Estimates, from a fitted model

For each compound: ML-estimated room-temperature thermal conductivity [W m⁻¹ K⁻¹]; ML-estimated atomic volume [Å³]
MoPr2S6, 1.5, 22
LaPSe2O, 1.7, 23
hexagonal Al0.7B0.3N [P63mc, no. 186], 21, 9.3
germanium carbide, 536, 11.9
tetragonal Cs2YLuF8 [I41/a, no. 88], 1.6, 18.7
orthorhombic Gd3FeO6 [Cmc21, no. 36], 3.3, 13.9
PbBr4, 0.55, 36
BiCuCl2O, 0.79, 18.9
Ca2TmNbO6, 2.3, 12.9
orthorhombic TlSrZrF7 [Cmcm, no. 63], 0.77, 16.0
Ga3Li5Na7P6Sb, 2.2, 20
La6Mn3Te3MoO10, 2.4, 18.3
Cs9SbTe6, 0.42, 49
CaKF3, 4.4, 16.8
Ta3Se4Cl, 2.1, 21
YCoSO3F4, 1.9, 13.2